Estimated by a model fitted to DFT

According to surrogate HSE06, the Se_O-Zr_Hf complex in HfO2 (Pca21) has a E_B (neutral) of 0.04 eV.
According to ML-predicted HSE06, S on O's site next to interstitial Fe in bixbyite In2O3 (Ia-3) has a binding energy (positive if they attract) (Fermi level at the conduction band's bottom) of 0.12 eV.
According to estimated HSE06, Mg on Si's site next to Pt on Si's site in 4H-SiC has a binding energy with pair and constituents neutral of 0.81 eV.
At the estimated HSE06 level, Ga at an interstitial site with Sr substituting for Ga as its nearest neighbour in wurtzite GaN (P63mc) shows a stabilization energy of the pair in Sr_Ga(-1) + Ga_i(+1) → Sr_Ga–Ga_i(0) of 0.98 eV.
According to ML-HSE, carbon on a lattice site paired with vanadium at an interstitial site in diamond-cubic Ge has a binding energy E_b (C_Ge⁰ + vanadiumᵢ⁰ -> (C_Ge–vanadiumᵢ)⁰, > 0 is attractive) of 0.43 eV.
According to ML-predicted HSE06, Fe in place of one Al atom paired with Mn replacing an Al atom in alpha-Al2O3 (R-3c) has a binding energy of the +2 complex of -0.16 eV.
At the estimated HSE06 level, interstitial Ni next to interstitial O in diamond cubic Si (Fd-3m) shows a Fermi-level-dependent binding energy at the conduction band's bottom of 0.36 eV.
At the ML-predicted HSE06 level, the Sb_Ga-Sb_Ga pair in β-Ga2O3 shows a E_B (neutral) of 0.22 eV.
At the estimated HSE06 level, a nearest-neighbor pair of a Mg_Ti substitution and a B_Ti substitution in anatase TiO2 shows a complex binding energy with E_F at mid-gap of 0.07 eV.